Crystal, Space group, System, Functional, Frequency below which heat is carried (90%) [cm-1]
CdHgSe2, Pmn21, T = 300 K, ML-r2SCAN+rVV10, 95